All values below are estimates from a machine-learned model of what the named method would give, not calculations or measurements. Some random noise has been added.

This section concerns O at an interstitial site located at the silicon (111)/Ti₃Pt₅ boundary (remark: an idealized interface), whose segregation energy in ML-DFT (r2SCAN) is about -0.39 eV.
The ML-DFT (r2SCAN) functional places the segregation energy (final minus initial energy as the dopant leaves the semiconductor interior for the best interface site) for the Zn interstitial located at the silicon (100)/amorphous In₀.₉P₀.₁O₁.₆ boundary (remark: an idealized interface; a learned potential made the glass) at about -1.48 eV.
For reference, the ML-DFT (r2SCAN) segregation energy per atom (most stable interface position minus a position inside the semiconductor) for B at a site normally held by Si at the amorphous Ga₀.₇La₀.₃O₁.₅/silicon (100) interface (remark: an idealized interface; a learned potential made the glass) is -0.5 eV.
Applied to interstitial Mn at the interface of silicon (100) with an overlayer of HfIr₃ (relaxed from COD 1522740) (remark: an idealized interface), ML-DFT (r2SCAN) gives the segregation energy (minimum dopant energy over interface sites minus its energy within the semiconductor) as -3.53 eV.
Evaluating the segregation energy (energy change on moving the dopant from inside the semiconductor to its most stable interface site) for calcium on germanium (100) with interstitial Al at the interface (remark: an idealized interface) with ML-DFT (r2SCAN) gives about -3.5 eV.
